These calculated values have been blurred a little, so none is exact.

The approximate DFT (r2SCAN) prediction for the segregation energy (from the interior of Al0.25Ga0.75As) of interfacial Si occupying Al or Ga lattice sites in the Al₀.₂₅Ga₀.₇₅As/GaAs(001) heterostructure (0.78·10¹⁴ at./cm²) is about 0.03 eV.
Using approximate DFT (r2SCAN), we find that the top of the highest hop in which the guest moves for Mg migration by the vacancy mechanism in SnO2 (P42/mnm, rutile, on Sn's site, paired with a vacancy of Sn, charge -6) (remark: r2SCAN's barrier changed by -0.51 eV from the smaller supercell to the larger, so it may not be converged in the cell's size; The guest and the vacancy have formal charges of one sign, so they may repel, and be kept together only by the definition; In r2SCAN a form with the empty site further from the guest, or the host further rearranged, lies up to 1.0 eV below the lowest compact form; In r2SCAN, at the lowest form, a mostly filled level lies 0.35 eV above the host's conduction edge, so with that method's gap the defect may not hold this charge there) is about 2.02 eV.
The value we adopt for the approximate r2SCAN+rVV10 work of separation of cubic TiC(100) grown on orthorhombic BaZnF₄(010) (remark: this method failed a lab check: work of separation) is 0.51 J/m².
Estimated shift of the electron barrier for an amorphous Ti₀.₆₂Si₀.₃₈ contact on Si (sample 2) with Sn in place of the Si atom at site 8 in the film (adjacent to 8 Ti and 1 Si) (approximate r2SCAN (VASP, relaxed, force limit: 0.01, spin orbit: False)): about 0.16 eV.
Q: What is the approximate PBE0 binding energy (positive if they attract) (B_N(-1) + v_N(0) → B_N–v_N(-1)) for the vacancy-B pair (V_N–B_N) in h-boron nitride (P6₃/mmc, no. 194) (remark: B_N–v_N(-1) has rearranged away from the named sites)? A: about 2.15 eV.
If you need the migration barrier (along [0 1 0]) for diffusion of interstitial Mo in θ-alumina (+2 charge state, unpaired electrons: 2), approximate DFT (r2SCAN) gives about 0.8 eV.
For the electron barrier of the SiGe(001)/YPb₃ interface (remark: this method failed its lab check), approximate r2SCAN with HSE06 band edges yields -0.24 eV.
Within the approximate r2SCAN+rVV10 approximation, the work of separation for orthorhombic In₄Te₃(010) grown on orthorhombic CaB₂O₄(101) takes the value 0.64 J/m².
According to approximate hybrid DFT (HSE06), the top of the highest hop in which the guest moves for F migration by the vacancy mechanism in HfSiO4 (I41/amd, zircon-type, on O's site, paired with a vacancy of O, charge +1) equals 4.67 eV.
The valence offset (film less substrate) for Pnma Sb2S3(100) on P-4m2 InGaAs2(001) [zincblende (100)], according to approximate r2SCAN+rVV10 with HSE06 band edges, is about -1.45 eV.
What does approximate dielectric-dependent hybrid+SOC give for the electron barrier from the first layer into the second of the KSbO₃/BiAlO₃ heterojunction on LSAT(001) (remark: this method failed a lab check: barrier for electrons)? 2.1 eV.
This section concerns diffusion of interstitial As in hexagonal lanthanum oxide (+3 charge state) (remark: The lowest form's or the saddle's largest moves, in the smaller cell and then in HSE06, add up to over 0.8 Å, so HSE06's value is less sure), whose upper bound on the migration barrier (in all three dimensions) in approximate DFT (r2SCAN) is 2.84 eV.
Result for vacancy-assisted diffusion of substitutional In on Sn sites in rutile tin dioxide (-5 charge state) (remark: r2SCAN's barrier changed by -0.46 eV from the smaller supercell to the larger, so it may not be converged in the cell's size; The guest and the vacancy have formal charges of one sign, so they may repel, and be kept together only by the definition), approximate DFT (r2SCAN) level, top of the highest hop in which the guest moves: 1.97 eV.
